Machine-learning estimates, not calculations

{"compound": "monoclinic HfO2", "space_group": "P21/c", "system": "first-neighbour pair formed by a single Na atom replacing Hf and one Ta atom in place of a host Hf atom", "method": "ML-HSE06", "remark": "shallow levels aren't counted", "thermodynamic charge transition level (-2/-3) from the valence band [eV]": 5.26}